* PtSb on Si(001): ML-r2SCAN interface energy E_int 0.11 J/m²
* Si0.21875Ge0.78125/Zn0.125Mg0.875S on Si0.5Ge0.5(001): ML-HSE06+SOC (remark: this method failed a lab check) conduction band lineup (Zn₀.₁₂₅Mg₀.₈₇₅S measured from Si₀.₂₁₈₇₅Ge₀.₇₈₁₂₅) 0.31 eV
* Ba₂LaAgSn₄O₁₂ in Amm2: ML-r2SCANh (remark: without LO-TO splitting) highest-frequency Γ mode without LO–TO splitting 743 1/cm
* Sr₂TiSiO₆(10-4) surface in P2₁: ML-r2SCAN surface formation energy 1.06 J/m²